Surrogate-model predictions

Calculations on the gold-titanium pair (Au_{Si}–Ti_{Si}) in Si with ML-estimated HSE06 hybrid DFT (remark: shallow levels aren't counted) yield a charge-state transition level (−/0) referenced to the VBM of 0.62 eV.
With ML-HSE06 hybrid DFT, we obtain for P on Si's site next to S on O's site in Si2N2O [Cmc21] (remark: shallow levels aren't counted) a charge-state transition level (−/+) referenced to the VBM of 4.26 eV.